* Zn₂CaSi₂ (space group I4/mmm), neutral vacancy on the Ca sublattice, Ca-rich: ML-r²SCAN formation enthalpy 2.37 eV
* Ge₃Mo₆C₄N₈ (space group I4/m): ML-r²SCAN bulk elastic modulus 259 GPa
* Si₃GeSb₂PdS₉(001) (space group I4/mmm): ML-r2SCAN+rVV10 ionization potential (IP) 5.62 eV
* PdCoSe₂ (space group P4₂/mmc): ML-r²SCAN predicted band gap 0.00 eV
* fcc Cu(100)/cubic Ge(111): ML-r2SCAN+rVV10 with HSE06 band edges (remark: this method failed a lab check) n-type Schottky barrier height 0.69 eV
* orthorhombic RuB₂(001)/α-B₆O(01-12), fit 2: ML-r2SCAN+rVV10 with HSE06 band edges (remark: this method failed a lab check) n-type Schottky barrier height 1.46 eV
* BiBeC (space group C2): ML-r2SCAN+rVV10 ΔH_f 0.00 eV/atom
* MgAg/β-Ga₂O₃(010) interface: ML-r2SCAN with HSE06 band edges (remark: this method failed a lab check) n-type Schottky barrier height 0.25 eV